Rough figures, taken from calculations and perturbed at random

crystal	space group	case	functional	remark	result
w-AlN	-	complex formed by an Y substitutional on Al and a B substitutional on Al	approximate HSE06	-	(+/0) defect level above the top of the valence band 1.45 eV
α-Al₂O₃	-	complex formed by an Y substitutional on Al and a Hf substitutional on Al	approximate HSE06	some electrons of Hf_Al–Y_Al(-2) may be the host's own; some electrons of Hf_Al–Y_Al(-3) may be the host's own	(2−/3−) defect level above the top of the valence band 7.83 eV
m-HfO₂	-	complex formed by an Y substitutional on Hf and a N substitutional on O	approximate HSE06	the host may rearrange around N_O–Y_Hf(+2); the host may rearrange around N_O–Y_Hf(+1)	(2+/+) defect level above the top of the valence band 1.43 eV
monoclinic ordered Hf₀.₅Zr₀.₅O₂	Pc	complex formed by a Si substitutional on Hf and an Al substitutional on Zr, chemically ordered alloy	approximate HSE06	some electrons of Al_Zr–Si_Hf(-2) may be the host's own	(−/2−) defect level above the top of the valence band 4.95 eV